Compound  Symmetry  Method  Abbe number
Ge22H32N2NiO10  P1  ML-r²SCAN+rVV10 shifted to the HSE06 gap  15.4
C8H7N3O2  P-1  ML-r²SCAN+rVV10 shifted to the HSE06 gap  13.8
Ca2CrF6  C2/c  ML-r²SCAN+U+rVV10 shifted to the HSE06 gap  87
GeN3Pr3Se2  R-3  ML-r²SCAN shifted to the HSE06 gap  12.0
FHoO  P4/nmm  ML-r²SCAN shifted to the HSE06 gap  61.2
C13H12AlCl3N2  P-1  ML-r²SCAN+rVV10 shifted to the HSE06 gap  17.8
Cs3Bi(AsO4)2  P-3m1  ML-r²SCAN shifted to the HSE06 gap  34.6
ordered LiTe0.5S1.5  P2_1/c  ML-r²SCAN+rVV10 shifted to the HSE06 gap  6.8
HfK4S4  P4_2/nmc  ML-r²SCAN+rVV10 shifted to the HSE06 gap  20.2
C13H13ClCoN2Se3  P-1  ML-r²SCAN+rVV10 shifted to the HSE06 gap  23.7
Cl8CoHIn2  R-3  ML-r²SCAN+rVV10 shifted to the HSE06 gap  27.1
CsFrI2  R-3m  ML-r²SCAN shifted to the HSE06 gap+SOC  25.6
F6O6RbSc3Se2  P-3m1  ML-r²SCAN shifted to the HSE06 gap  44.3
Al2BaO8Si2  P2_1/c  ML-r²SCAN shifted to the HSE06 gap  75
B3CCa4Mn3O15  P6_3  ML-r²SCAN+U shifted to the HSE06 gap  28.0
In4Mo3O24P6  P-1  ML-r²SCAN+U shifted to the HSE06 gap  24.6